Machine-learning estimates, not calculations

Formula	Symmetry	System	Functional	Remark	Ε(-2/-3) above the valence band maximum [eV]
monoclinic HfO2	P21/c	vacant Hf site paired with substitutional Ni on the Hf site at nearest-neighbour distance	ML-HSE06	shallow levels aren't counted	2.29